Estimated by a model fitted to DFT

When a Fd3̄m C (100)/I4/mmm Ba₂ZrO₄ (001) junction is calculated with ML-estimated r2SCAN+rVV10, the separation work is 0.62 J m-2.
When P-6m2 ZrTe(10-10) on I4/mmm Ba4Sb2O(001) is calculated with ML-estimated r2SCAN+rVV10 (remark: this method failed a lab check: work of separation), the separation work is 0.57 J m-2.
We ran ML-estimated r2SCAN+rVV10 on an I4/mmm Gd₂BiO₂ (103)/Fm3̄m TaN (100) junction and found that its separation work is 1.58 J m-2.
When a P6₃/mcm Zr₅Al₃C (101̄1)/I4/mmm La₂BiO₂ (103) junction is calculated with ML-estimated r2SCAN+rVV10, the separation work is 1.87 J m-2.
We ran ML-estimated r2SCAN+rVV10 on a Fm3̄m Ca (100)/P4/nmm LiOH (001) junction (remark: this method failed a lab check: work of separation) and found that its separation work is 0.56 J m-2.
When a Pm3̄m PrCd (110)/Cmcm ZrSi₂ (021) junction is calculated with ML-estimated r2SCAN+rVV10, the separation work is 2.33 J m-2.
We ran ML-estimated r2SCAN+rVV10 on an I4/mcm Ta₂Si (112)/P6̄m2 GaSe (0001) junction (remark: this method failed a lab check: work of separation) and found that its separation work is 1.32 J m-2.
We ran ML-estimated r2SCAN+rVV10 on Pbcn AlTaO4(010) on Imm2 SrSi6N8(100) and found that its separation work is 3.09 J m-2.
When I4/mcm CoSn2(110) on Im-3m Mo(110) is calculated with ML-estimated r2SCAN+rVV10, the separation work is 3.39 J m-2.
We ran ML-estimated r2SCAN+rVV10 on a Fm3̄m YP (100)/R3̄m MoB₂ (101̄4) junction and found that its separation work is 1.76 J m-2.
When a R3̄m RbSmSe₂ (0001)/Fm3̄m SnTe (100) junction is calculated with ML-estimated r2SCAN+rVV10, the separation work is 0.29 J m-2.
We ran ML-estimated r2SCAN+rVV10 on P4/mmm PdHg(110) on Pbam Ca2SnO4(010) (remark: this method failed a lab check: work of separation) and found that its separation work is 0.96 J m-2.
When an Im3̄m Fe (100)/I4̄ ZnIn₂Se₄ (100) junction is calculated with ML-estimated r2SCAN+rVV10 (remark: this method failed a lab check: work of separation), the separation work is 1.39 J m-2.
When a P6₃/mmc Na₃P (0001)/P4₂/nmc ZrO₂ (001) junction is calculated with ML-estimated r2SCAN+rVV10, the separation work is 0.73 J m-2.
When a Pnma FeB (210)/R3̄m NaInS₂ (101̄4) junction is calculated with ML-estimated r2SCAN+rVV10 (remark: this method failed a lab check: work of separation), the separation work is 0.94 J m-2.
When a Pnma Ru₂Si (010)/Fd3̄m LaRh₂ (100) junction is calculated with ML-estimated r2SCAN+rVV10, the separation work is 3.55 J m-2.
When a P6₃/mmc TiSe (101̄0)/Pm3̄m ScPt₃ (110) junction is calculated with ML-estimated r2SCAN+rVV10, the separation work is 2.74 J m-2.
We ran ML-estimated r2SCAN+rVV10 on a R3̄m Bi₃Se₄ (0001)/Fm3̄m NiSi₂ (111) junction and found that its separation work is 0.8 J m-2.
We ran ML-estimated r2SCAN+rVV10 on a Pnma Ni₂Ge (001)/Pnma YAlO₃ (001) junction (remark: this method failed a lab check: work of separation) and found that its separation work is 1.64 J m-2.
We ran ML-estimated r2SCAN+rVV10 on P4/nmm TaMoN(001) on Fm-3m Co2MnGe(100) and found that its separation work is 2.75 J m-2.
We ran ML-estimated r2SCAN+rVV10 on a Cmcm YGe₃ (001)/P3̄m1 Nd₂O₂Se (0001) junction (remark: this method failed a lab check: work of separation) and found that its separation work is 1.17 J m-2.
When a P6₃/mmc Tc (101̄0)/Cmcm Hf₃AlN (021) junction is calculated with ML-estimated r2SCAN+rVV10, the separation work is 4.74 J m-2.
We ran ML-estimated r2SCAN+rVV10 on an I4/mcm CoSn₂ (101)/P4̄3n Ag₃PO₄ (110) junction (remark: this method failed a lab check: work of separation) and found that its separation work is 1.45 J m-2.
We ran ML-estimated r2SCAN+rVV10 on a Pnma MoO₃ (100)/I4̄2d CuInSe₂ (101) junction and found that its separation work is 0.27 J m-2.
When a Pnma Pt₃Ge₂ (001)/Pmn2₁ Cu₃PSe₄ (010) junction is calculated with ML-estimated r2SCAN+rVV10 (remark: this method failed a lab check: work of separation), the separation work is 0.81 J m-2.
We ran ML-estimated r2SCAN+rVV10 on P-3m1 CaI2(0001) on I4/mmm BaO2(001) and found that its separation work is 0.24 J m-2.
When a Cmcm Zr₃AlN (010)/I4̄2m Cu₂HgGeS₄ (110) junction is calculated with ML-estimated r2SCAN+rVV10 (remark: this method failed a lab check: work of separation), the separation work is 3.49 J m-2.
When a P4₂/mnm Ti₂N (110)/Cmcm HfSi₂ (001) junction is calculated with ML-estimated r2SCAN+rVV10, the separation work is 3.96 J m-2.
When a Fd3̄m ZrMo₂ (100)/P6₃mc ZnO (112̄0) junction is calculated with ML-estimated r2SCAN+rVV10 (remark: this method failed a lab check: work of separation), the separation work is 3.01 J m-2.
We ran ML-estimated r2SCAN+rVV10 on a Fm3̄m Ag (111)/P4₂/mnm SnO₂ (101) junction (remark: this method failed a lab check: work of separation) and found that its separation work is 1.25 J m-2.
We ran ML-estimated r2SCAN+rVV10 on an I4/mmm Gd₂BiO₂ (001)/P6̄m2 ZrTe (112̄0) junction and found that its separation work is 1.79 J m-2.
We ran ML-estimated r2SCAN+rVV10 on a Pm3̄n Nb₃Te (110)/Fd3̄m LaRh₂ (100) junction and found that its separation work is 4.3 J m-2.